Surrogate-model predictions

crystal	symmetry	case	theory	result
bixbyite Y2O3	-	Hf_Y substitution next to a Fe_i interstitial	surrogate HSE06	binding energy (positive if they attract) (between neutral defects) 0.39 eV
romarchite (SnO)	-	Cl at an interstitial site paired with Na at a site normally held by Sn at nearest-neighbour distance	ML-predicted HSE06	equilibrium binding energy at mid-gap 0.82 eV
hafnon, HfSiO4	-	S on O's site next to interstitial Fe	surrogate HSE06	binding energy of the pair in charge state +3 0.81 eV
SiGe, ordered as zinc blende (the real alloy is random)	-	nearest-neighbor pair of the Si vacancy and In substituting for Si	ML-predicted HSE06	complex binding energy, In_Si(-1) + v_Si(+1) + h⁺ → In_Si–v_Si(+1) 0.66 eV
bulk 2H-MoS2	-	single Re atom replacing Mo with Fe at an interstitial site as its nearest neighbour	estimated HSE06	neutral-state association energy 0.23 eV
zinc-blende GaAs	F-43m	single N interstitial paired with P substituting for As at nearest-neighbour distance	ML-HSE06	charge-neutral pair binding energy 0.42 eV
β-Si3N4	-	Sc_Si-V_N pair	ML-predicted HSE06	charge-conserving binding energy for Sc_Si(-1) + v_N(0) → Sc_Si–v_N(-1) 1.63 eV
4H-SiC	-	complex of lithium on the carbon site and a Ti_Si substitution	surrogate HSE06	binding energy of the pair in charge state +2 0.96 eV
monoclinic HfO2	-	Fe on Hf's site next to a vacancy of O	ML-predicted HSE06	binding energy of the pair in charge state +2 0.55 eV
wurtzite GaN	P63mc	interstitial H next to an extra, interstitial Li atom	ML-estimated HSE06	complex binding energy for total charge 0 1.02 eV
Si2N2O	Cmc21	N on O's site next to Ti on Si's site	surrogate HSE06	binding energy for all-neutral constituents -0.02 eV
Si	-	pair made of substitutional vanadium and substitutional In	surrogate HSE06	pairing energy (EF at the CBM, isolated defects minus complex) 0.34 eV